Ni6Si5Ge6 in Amm2, (110) surface by an ML model of the study of adsorption in HSE06 (starting from r²SCAN's structures) → adsorption energy of OH by HSE06 -0.74 eV
Ba<sub>3</sub>OPo<sub>2</sub> in P1 by ML-r²SCAN+rVV10 → hole mass 1.16 m_e
Ge (111)–Mg<sub>3</sub>La interface by ML-r²SCAN with HSE06 band edges (remark: this method failed a lab check) → electron barrier 0.45 eV
glassy GeSiTeSe (atomic ratio Ge:Si:Te:Se = 22:6:64:8) by ML-r²SCAN+D3 (remark: a learned potential made the glass) → formation energy 0.03 eV/atom